According to ML-r²SCAN+rVV10 with HSE06 band edges, YTaO4 (001) covered by Ag (111) (remark: this method failed a lab check) has an electron barrier of 1.03 eV.
According to ML-r²SCAN+rVV10 with HSE06 band edges, Pm-3m YZn(100) on Pnma GeSe(100) (remark: this method failed a lab check) has an electron barrier of 0.27 eV.
At the ML-r²SCAN+rVV10 with HSE06 band edges level, MgF2 (100) covered by Rh (100) (remark: this method failed a lab check) shows an electron barrier of 3.21 eV.
At the ML-r²SCAN+rVV10 with HSE06 band edges level, Cmcm YSi(111) on Fddd SrN6(001) (remark: this method failed a lab check) shows an electron barrier of 1.41 eV.
At the ML-r²SCAN+rVV10 with HSE06 band edges level, Ca2SiO4 (100) covered by Hf (10-10) (remark: this method failed a lab check) shows an electron barrier of 1.21 eV.
At the ML-r²SCAN+rVV10 with HSE06 band edges level, FeSe2 (010) covered by Pt (100) (remark: this method failed a lab check) shows an electron barrier of 1.27 eV.
At the ML-r²SCAN+rVV10 with HSE06 band edges level, P6/mmm ThIr5(0001) on Fm-3m Na2Se(111) (remark: this method failed a lab check) shows an electron barrier of 0.58 eV.
At the ML-r²SCAN+rVV10 with HSE06 band edges level, P4/mmm Ba2Nb5O9(001) on R-3c TeO3(0001) (remark: this method failed a lab check) shows an electron barrier of -0.06 eV.